# Estimates from a network trained on simulations for possibly hypothetical materials

compound	space group	case	theory	remark	result
Si₅Te₄Mo₆Se₈	P4mm, tetragonal	-	ML-vdW-DF-cx	-	estimated band gap 0.00 eV
(100) Rb₂LiSbO₄ surface	P4/mmm, tetragonal	-	ML-r2SCAN	-	γ_surf 0.45 J m⁻²
HfTi₆Ga₁₂Fe₉	I4/mcm, tetragonal	-	ML-r2SCAN	-	ωp 1.84 eV
Fe (110)/Zr-terminated SrZrO₃ (101) interface	-	-	ML-r2SCAN+rVV10 with HSE06 band edges	-	n-SBH 1.85 eV
NiPdO₃	Pnma, orthorhombic	-	ML-r2SCAN	-	hole mass 3.03 mₑ
cubic SnTe (110)/monoclinic LuNbO₄ (110) stack	-	-	ML-r2SCAN+rVV10 with HSE06 band edges	-	valence-band offset (film minus the substrate) 3.58 eV
LiFeP2O7	P21	-	ML-r2SCAN+U	without LO-TO splitting	ω_max(Γ) 1227 cm^-1
Sr₂Mg₃Pt₂	C2/m, monoclinic	Sr/Pt site exchange, charge: 0	ML-r2SCAN	-	antisite pair formation energy (nearby sites) 3.24 eV
(112) La₂PtSb₂ surface	C2/m, monoclinic	-	ML-PBEsol	-	γ_surf 0.85 J m⁻²
KLuTe2	R-3m	Lu vacancy	ML-r2SCAN+rVV10 with HSE06 band edges	further charges may be stable	ε(0/−1) − Ev 0.30 eV
Al0.8125Ga0.1875As/Al0.4375Ga0.5625Sb on InAs(001)	-	-	ML-HSE06 + spin-orbit coupling	this method failed a lab check	conduction-band offset (second layer minus the first layer) 0.55 eV
ordered Hg₀.₂₅Cd₀.₇₅Se	Pmn2₁, orthorhombic	Li dopant on a Hg site	ML-HSE06	further charges may be stable	ε(0/−1) − Ev 0.03 eV
amorphous SiO₂–HfO₂ dielectric stack incorporating a layer of Lu–W–O with cation fractions of 50% Lu and 50% W	-	-	ML-r2SCAN	a learned potential made the glass; this method failed a lab check; the HfO2 is largely crystalline	Vth shift -0.099 V
Fe₂TaAs	Fm3̄m, cubic	-	ML-r2SCAN	-	shear modulus 75 GPa
a-Nb₀.₈Hf₀.₂O₂.₀₆N₀.₂₃/4H-SiC interface	-	-	ML-r2SCAN with hybrid band edges	a learned potential made the glass; this method failed a lab check	electron tunneling barrier -0.36 eV
MnSnVO₆	Pca2₁, orthorhombic	-	ML-HSE06	-	optical permittivity ε_opt 5.81
trigonal MgBr₂ (0001) grown on orthorhombic Sr₃As₄ (110)	-	-	ML-r2SCAN+rVV10	this method failed a lab check	work of separation 0.19 J m⁻²
GaSb/Al₀.₅₆₂₅Ga₀.₄₃₇₅As₀.₁₈₇₅P₀.₈₁₂₅ heterojunction, (001) orientation, at the in-plane lattice constant of GaP	-	-	ML-HSE06 + spin-orbit coupling	this method failed a lab check	conduction-band offset (second layer minus the first layer) 0.12 eV
(101) SiY surface	Pnma, orthorhombic	-	ML-RPBE	-	adsorption energy of atomic nitrogen at the GGA-RPBE level -1.27 eV
Na9ZnSi3O13	P1	at 300 K	ML-r2SCAN	-	κL (isotopically pure) 1.72 W/mK
Hf₂CoGa₃	R3̄m, rhombohedral	-	ML-r2SCAN	-	bulk elastic modulus 140 GPa
cubic BeSe (110) grown on orthorhombic GeSe (100), fit 2	-	-	ML-r2SCAN+rVV10	this method failed a lab check	work of separation 0.24 J m⁻²
(112) CuZn₂WO₆ surface	P1, triclinic	-	ML-RPBE	-	adsorption energy of atomic hydrogen at the GGA-RPBE level -0.85 eV
Y₃AgPt₂Cu₂Sn	Amm2, orthorhombic	-	ML-r2SCAN	-	bulk elastic modulus 106 GPa
Gd₄Ga₃Si₄	P2/m, monoclinic	-	ML-r2SCAN	-	shear modulus 59 GPa
Ge₀.₅₁Se₀.₂₇Sb₀.₂₂ glass	-	-	ML-r2SCAN+D3	a learned potential made the glass	ΔE_form -0.03 eV atom⁻¹
Ba₆NbGa₆Cu₃Se₁₉	P1̄, triclinic	-	ML-r2SCAN	-	CBM effective mass 5.1 mₑ
FrBrCl2	R-3m	at 300 K	ML-r2SCAN+rVV10	-	κL (isotopically pure) 0.70 W/mK
non-crystalline Co₀.₆₃Bi₀.₂₇Ni₀.₁	-	-	ML-r2SCAN	a learned potential made the glass	material density 9.93 g cm⁻³
Si₀.₇₇Al₀.₁₉B₀.₀₄Ox glass	-	-	ML-r2SCAN	a learned potential made the glass	static k value 4.21
amorphous Zr66Nb19P15 oxide	-	-	ML-r2SCAN	a learned potential made the glass	static k value 19.1
Ag₂Au₃F₆	R3̄c, rhombohedral	-	ML-HSE06	-	estimated band gap 0.00 eV